formula, symmetry, system, functional, remark, acceptor level (0/1−) above Ev [eV]
MgZnSe2, Pmn21, Li on Mg's site, ML-r²SCAN+rVV10 with HSE06 band edges, further charges may be stable, 0.55
InAsS4, I-4, magnesium on the indium site (Mg_In), ML-HSE06 hybrid DFT, further charges may be stable, 0.53
ferroelectric orthorhombic ZrO2, -, dysprosium on the zirconium site (Dy_Zr), ML-HSE06 hybrid DFT, further charges may be stable; 4f levels left out, 0.61
GeSe2, Fdd2, gallium on the germanium site (Ga_Ge), ML-r²SCAN+rVV10 with HSE06 band edges, further charges may be stable, 0.69
ZrSi2O6, C2/c, O vacancy, ML-r²SCAN with HSE06 band edges, further charges may be stable, 6.04
Ga3AlTeSe3, Cm, vacant selenium site (Va_Se), ML-HSE06 hybrid DFT, further charges may be stable, 1.19
indium aluminum oxide In3AlO6, R-3, magnesium on the aluminum site (Mg_Al), ML-r²SCAN with HSE06 band edges, further charges may be stable, 0.82
MoSeS, R3m, Cr on Mo's site, ML-r²SCAN+rVV10 with HSE06 band edges, further charges may be stable, 0.65
Zn2BeFeSi2O8, R3, Fe vacancy, ML-r²SCAN with HSE06 band edges, further charges may be stable, 2.18
Lu3Sc5O12, Ia-3d, Mg on Sc's site, ML-HSE06 hybrid DFT, further charges may be stable, 0.64
LaZnPO, P4/nmm, Li on Zn's site, ML-r²SCAN with HSE06 band edges, further charges may be stable, 0.00
CaB2S4, Fddd, Zn on B's site, ML-HSE06 hybrid DFT, further charges may be stable, 0.53